Estimates, from a fitted model

Table. ML-estimated room-temperature thermal conductivity [W/m·K].
Na0.95Cs0.05YF4 (I41/a), 3.98
Ga0.2Si0.8Ni3, 11.5
NiFeSb (F-43m), 20.8
Sm1.9Y0.1Si2O7 (C2/m, No. 12), 2.09
RbGd(MoO4)2, 2.42
Cs2SnBr1.38Cl4.62, 0.64
MgIn2Se2O2, 3.43
As2GaS2Br5O23, 1.53